Neural-network predictions for real and hypothetical materials (not simulated directly).

Ge₁₋ₓSnₓ (x = 0.125)/InₓGa₁₋ₓP (x = 0.625) heterostructure on a (001) Al₀.₈₇₅Ga₀.₁₂₅As substrate by ML-HSE06 with spin–orbit coupling (remark: this method failed a lab check) -> hole barrier from the first layer into the second 1.19 eV
Cd0.125Zn0.875O/In0.1875Al0.8125N on ZnO(0001) by ML-HSE06 with spin–orbit coupling (remark: this method failed a lab check) -> hole barrier from the first layer into the second 0.42 eV
ZnSe₁₋ₓTeₓ (x = 0.3125)/GaAs heterostructure on a (001) GaAs substrate by ML-HSE06 with spin–orbit coupling (remark: this method failed a lab check) -> hole barrier from the first layer into the second -0.33 eV
InₓGa₁₋ₓAs (x = 0.8125)/InAs heterostructure on a (001) InP substrate by ML-HSE06 with spin–orbit coupling (remark: this method failed a lab check) -> hole barrier from the first layer into the second -0.05 eV
AlAs₀.₁₈₇₅P₀.₀₆₂₅Sb₀.₇₅/AlₓGa₁₋ₓSb (x = 0.1875) heterostructure on a (001) In₀.₅₆₂₅Ga₀.₄₃₇₅As substrate by ML-HSE06 with spin–orbit coupling (remark: this method failed a lab check) -> hole barrier from the first layer into the second -0.60 eV
Si₁₋ₓGeₓ (x = 0.875)/Si₁₋ₓSnₓ (x = 0.03125) heterostructure on a (001) Si₀.₂₅Ge₀.₇₅ substrate by ML-HSE06 with spin–orbit coupling (remark: this method failed a lab check) -> hole barrier from the first layer into the second 0.49 eV
InₓGa₁₋ₓAs (x = 0.625)/Al₀.₅Ga₀.₅As₀.₁₂₅Sb₀.₈₇₅ heterostructure on a (001) InP substrate by ML-HSE06 with spin–orbit coupling (remark: this method failed a lab check) -> hole barrier from the first layer into the second -0.52 eV
InₓAl₁₋ₓAs (x = 0.1875)/AlₓGa₁₋ₓAs (x = 0.9375) heterostructure on a (001) In₀.₃₇₅Al₀.₆₂₅As substrate by ML-HSE06 with spin–orbit coupling (remark: this method failed a lab check) -> hole barrier from the first layer into the second 0.00 eV
InₓGa₁₋ₓP (x = 0.75)/In₀.₃₁₂₅Al₀.₃₇₅Ga₀.₃₁₂₅As heterostructure on a (001) In₀.₈₁₂₅Ga₀.₁₈₇₅As substrate by ML-HSE06 with spin–orbit coupling (remark: this method failed a lab check) -> hole barrier from the first layer into the second -0.19 eV
In₀.₆₂₅Al₀.₂₅Ga₀.₁₂₅P/InₓAl₁₋ₓP (x = 0.1875) heterostructure on a (001) GaP substrate by ML-HSE06 with spin–orbit coupling (remark: this method failed a lab check) -> hole barrier from the first layer into the second 0.47 eV
In₀.₁₂₅Al₀.₇₅Ga₀.₁₂₅N/AlₓGa₁₋ₓN (x = 0.125) heterostructure on a (101̄0) ZnO substrate by ML-HSE06 with spin–orbit coupling (remark: this method failed a lab check) -> hole barrier from the first layer into the second -0.31 eV
CdS₁₋ₓTeₓ (x = 0.8125)/MgSe₁₋ₓTeₓ (x = 0.6875) heterostructure on a (001) CdTe substrate by ML-HSE06 with spin–orbit coupling (remark: this method failed a lab check) -> hole barrier from the first layer into the second 0.59 eV
In₀.₂₅Ga₀.₇₅As₀.₀₆₂₅Sb₀.₉₃₇₅/InₓGa₁₋ₓSb (x = 0.25) heterostructure on a (001) GaSb substrate by ML-HSE06 with spin–orbit coupling (remark: this method failed a lab check) -> hole barrier from the first layer into the second -0.04 eV
In0.0625Ga0.9375As0.6875Sb0.3125/In0.4375Al0.1875Ga0.375As0.875Sb0.125 on InAs(001) by ML-HSE06 with spin–orbit coupling (remark: this method failed a lab check) -> hole barrier from the first layer into the second 0.28 eV
ZnS₀.₀₆₂₅Se₀.₈₇₅Te₀.₀₆₂₅/AlSb heterostructure on a (110) GaSb substrate by ML-HSE06 with spin–orbit coupling (remark: this method failed a lab check) -> hole barrier from the first layer into the second -0.90 eV
AlP/In0.125Ga0.875As0.875P0.125 on InP0.8125Sb0.1875(110) by ML-HSE06 with spin–orbit coupling (remark: this method failed a lab check) -> hole barrier from the first layer into the second -0.71 eV
HgₓCd₁₋ₓS (x = 0.4375)/Cd₀.₃₇₅Mg₀.₆₂₅S₀.₉₃₇₅Se₀.₀₆₂₅ heterostructure on a (001) Hg₀.₅Cd₀.₅S substrate by ML-HSE06 with spin–orbit coupling (remark: this method failed a lab check) -> hole barrier from the first layer into the second 0.59 eV
Ge/Ge heterostructure on a (001) GaAs substrate by ML-HSE06 with spin–orbit coupling (remark: this method failed a lab check) -> hole barrier from the first layer into the second -0.01 eV
Zn₀.₅Mg₀.₅S₀.₃₇₅Se₀.₆₂₅/Al₀.₅₆₂₅Ga₀.₄₃₇₅As₀.₃₁₂₅P₀.₆₈₇₅ heterostructure on a (110) InP substrate by ML-HSE06 with spin–orbit coupling (remark: this method failed a lab check) -> hole barrier from the first layer into the second -1.18 eV
In₀.₃₇₅Ga₀.₆₂₅As₀.₄₃₇₅Sb₀.₅₆₂₅/AlAs₁₋ₓSbₓ (x = 0.6875) heterostructure on a (001) InP substrate by ML-HSE06 with spin–orbit coupling (remark: this method failed a lab check) -> hole barrier from the first layer into the second 0.44 eV
In0.125Al0.875N/In0.1875Al0.8125N on In0.25Ga0.75N(10−10) by ML-HSE06 with spin–orbit coupling (remark: this method failed a lab check) -> hole barrier from the first layer into the second -0.08 eV
InP/ZnTe heterostructure on a (001) AlAs₀.₅Sb₀.₅ substrate by ML-HSE06 with spin–orbit coupling (remark: this method failed a lab check) -> hole barrier from the first layer into the second -0.48 eV
In0.5Ga0.5Sb/Hg0.1875Cd0.8125Se on ZnTe(001) by ML-HSE06 with spin–orbit coupling (remark: this method failed a lab check) -> hole barrier from the first layer into the second 1.38 eV
GaAs/Al₀.₅₆₂₅Ga₀.₄₃₇₅As₀.₁₈₇₅P₀.₈₁₂₅ heterostructure on a (001) GaP substrate by ML-HSE06 with spin–orbit coupling (remark: this method failed a lab check) -> hole barrier from the first layer into the second 0.89 eV